Ga₀.₄₃₇₅In₀.₅₆₂₅As–Hg₀.₅₆₂₅Cd₀.₄₃₇₅S₀.₄₃₇₅Se₀.₅₆₂₅ heterointerface, strained to InP (001); ML-HSE06 + spin-orbit coupling (remark: this method failed a lab check); conduction band discontinuity ΔEc (positive if higher in Hg₀.₅₆₂₅Cd₀.₄₃₇₅S₀.₄₃₇₅Se₀.₅₆₂₅) -0.48 eV
Ga₀.₆₂₅In₀.₃₇₅As–In₀.₂₅Al₀.₇₅As₀.₈₇₅Sb₀.₁₂₅ heterointerface, strained to ZnSe (001); ML-HSE06 + spin-orbit coupling (remark: this method failed a lab check); conduction band discontinuity ΔEc (positive if higher in In₀.₂₅Al₀.₇₅As₀.₈₇₅Sb₀.₁₂₅) 0.48 eV
Ga₀.₉₃₇₅In₀.₀₆₂₅As–Ge₀.₈₇₅Si₀.₁₂₅ heterointerface, strained to Ge (001); ML-HSE06 + spin-orbit coupling (remark: this method failed a lab check); conduction band discontinuity ΔEc (positive if higher in Si₀.₁₂₅Ge₀.₈₇₅) 0.11 eV
AlN/In0.3125Al0.4375Ga0.25N on GaN(0001); ML-HSE06 + spin-orbit coupling (remark: this method failed a lab check); conduction band discontinuity ΔEc (positive if higher in In₀.₃₁₂₅Al₀.₄₃₇₅Ga₀.₂₅N) -1.58 eV
In₀.₆₈₇₅Al₀.₃₁₂₅As₀.₃₁₂₅Sb₀.₆₈₇₅–AlSb heterointerface, strained to GaSb (001); ML-HSE06 + spin-orbit coupling (remark: this method failed a lab check); conduction band discontinuity ΔEc (positive if higher in AlSb) 0.62 eV
Hg₀.₅₆₂₅Zn₀.₄₃₇₅S₀.₉₃₇₅Se₀.₀₆₂₅–Mg₀.₆₂₅Cd₀.₃₇₅S heterointerface, strained to GaP₀.₉₃₇₅Sb₀.₀₆₂₅ (110); ML-HSE06 + spin-orbit coupling (remark: this method failed a lab check); conduction band discontinuity ΔEc (positive if higher in Cd₀.₃₇₅Mg₀.₆₂₅S) 1.03 eV
InAs/In0.0625Al0.9375Sb on GaAs(001); ML-HSE06 + spin-orbit coupling (remark: this method failed a lab check); conduction band discontinuity ΔEc (positive if higher in In₀.₀₆₂₅Al₀.₉₃₇₅Sb) 0.60 eV
Ga₀.₈₇₅In₀.₁₂₅As–Ga₀.₅Al₀.₅P heterointerface, strained to GaAs (001); ML-HSE06 + spin-orbit coupling (remark: this method failed a lab check); conduction band discontinuity ΔEc (positive if higher in Al₀.₅Ga₀.₅P) 0.05 eV
Al₀.₈₇₅In₀.₁₂₅As–Zn₀.₃₇₅Mg₀.₆₂₅Se₀.₈₇₅Te₀.₁₂₅ heterointerface, strained to GaAs (001); ML-HSE06 + spin-orbit coupling (remark: this method failed a lab check); conduction band discontinuity ΔEc (positive if higher in Zn₀.₃₇₅Mg₀.₆₂₅Se₀.₈₇₅Te₀.₁₂₅) -0.01 eV
CdSe–GaSb heterointerface, strained to GaSb (001); ML-HSE06 + spin-orbit coupling (remark: this method failed a lab check); conduction band discontinuity ΔEc (positive if higher in GaSb) 0.64 eV
ZnTe/Hg0.375Cd0.625Se on ZnTe(110); ML-HSE06 + spin-orbit coupling (remark: this method failed a lab check); conduction band discontinuity ΔEc (positive if higher in Hg₀.₃₇₅Cd₀.₆₂₅Se) -1.58 eV
Hg0.0625Mg0.9375S/Ge0.875Sn0.125 on Ge(110); ML-HSE06 + spin-orbit coupling (remark: this method failed a lab check); conduction band discontinuity ΔEc (positive if higher in Ge₀.₈₇₅Sn₀.₁₂₅) -0.41 eV
AlP₀.₀₆₂₅As₀.₉₃₇₅–In₀.₆₈₇₅Ga₀.₃₁₂₅As₀.₆₈₇₅P₀.₃₁₂₅ heterointerface, strained to GaAs (001); ML-HSE06 + spin-orbit coupling (remark: this method failed a lab check); conduction band discontinuity ΔEc (positive if higher in In₀.₆₈₇₅Ga₀.₃₁₂₅As₀.₆₈₇₅P₀.₃₁₂₅) -0.46 eV
ZnS0.9375Se0.0625/ZnS on GaAs(001); ML-HSE06 + spin-orbit coupling (remark: this method failed a lab check); conduction band discontinuity ΔEc (positive if higher in ZnS) 0.00 eV
Ga₀.₁₂₅In₀.₈₇₅P–Zn₀.₁₈₇₅Cd₀.₅Mg₀.₃₁₂₅S₀.₄₃₇₅Se₀.₅₆₂₅ heterointerface, strained to In₀.₀₆₂₅Ga₀.₉₃₇₅As (001); ML-HSE06 + spin-orbit coupling (remark: this method failed a lab check); conduction band discontinuity ΔEc (positive if higher in Zn₀.₁₈₇₅Cd₀.₅Mg₀.₃₁₂₅S₀.₄₃₇₅Se₀.₅₆₂₅) -0.02 eV
Mg₀.₁₈₇₅Cd₀.₈₁₂₅Se–AlAs heterointerface, strained to HgTe (001); ML-HSE06 + spin-orbit coupling (remark: this method failed a lab check); conduction band discontinuity ΔEc (positive if higher in AlAs) 0.29 eV